Properties predicted by machine learning for possibly hypothetical materials

| Formula | Space group | Case | Theory | Migration barrier [eV] |
|---|---|---|---|---|
| CaLa5Ir4 | P4mm | Ir vacancy (Va(Ir)) diffusion, path: the easiest | ML-r2SCAN on a learned potential's paths | 1.50 |
| Tb5O4(SeO3)2Br3 | C2/m | Br(i) migration, ion charge: -1, path: the easiest | ML-r2SCAN on a learned potential's paths | 0.63 |
| Ni4O5 | Cmcm | O migration by the vacancy mechanism, charge: -2, path: the easiest | ML-r2SCAN+U on a learned potential's paths | 1.52 |
| Y2Si3 | Pnma | Si(i) migration, path: the easiest | ML-r2SCAN on a learned potential's paths | 0.74 |
| NbIr2 | P6_3/mmc | Ir vacancy (Va(Ir)) diffusion, path: the easiest | ML-r2SCAN on a learned potential's paths | 1.98 |
| LaIrC2 | P4_1 | Ir(i) migration, path: the easiest | ML-r2SCAN on a learned potential's paths | 0.97 |
| Zn4AuGaO7 | P6_3/mmc | Zn vacancy (Va(Zn)) diffusion, ion charge: 2, path: the easiest | ML-r2SCAN on a learned potential's paths | 1.05 |
| BaSi2O5 | Pnma | Ba migration by the vacancy mechanism, charge: 2, path: the easiest | ML-HSE06 on a learned potential's paths | 1.43 |
| Cu3NbTeSe3 | R3m | Cu(i) migration, ion charge: 1, path: the easiest | ML-HSE06 on a learned potential's paths | 0.28 |
| Sc3GeC | Pm-3m | Sc migration by the vacancy mechanism, path: the easiest | ML-r2SCAN on a learned potential's paths | 1.58 |
| SrAu | P-4m2 | Sr vacancy (Va(Sr)) diffusion, path: the easiest | ML-r2SCAN on a learned potential's paths | 0.69 |
| NiSc2S4 | Fd-3m | S vacancy (Va(S)) diffusion, path: the easiest | ML-r2SCAN on a learned potential's paths | 1.05 |